Predictions of a model fitted to DFT (not first-principles results).

We ran ML-r2SCAN+U+rVV10 on Al2TiCl8 [Pnnm, #58] (at 300 kelvin) and found that its four-phonon share of heat-carrying phonon scattering in per cent is 20.3.

We ran ML-r2SCAN+rVV10 on CsCuHfSe3 [Cmcm, #63] and found that its F_vib(1000 K) is -482 meV atom⁻¹.

We ran ML-DFT-r2SCAN on La2Mg4Fe2Sb4Pt7 [C2/m, #12] and found that its binding energy per atom relative to free atoms (SOC included) is 4.47 eV atom⁻¹.

When SrBaCr [Pnma, #62] is calculated with ML-DFT-r2SCAN, the ωp,max is 1.49 eV.

We ran ML-DFT-r2SCAN on Ru6Al5Bi [Immm, #71] and found that its imaginary dielectric function ε2 (interband only) at 0.75 eV is 22.8.

We ran ML-DFT-r2SCAN on Fe2MnIn [P4/mmm, #123] and found that its perceptual lightness L* is 78.9.

We ran ML-DFT-r2SCAN on SrY2Au2 [Cmc2_1, #36] and found that its elastic tensor component C44 is 12.5 GPa.

We ran ML-DFT-r2SCAN on LaAgTi2O6 [R32] and found that its density-of-states mass md* for holes is 11.0 mₑ.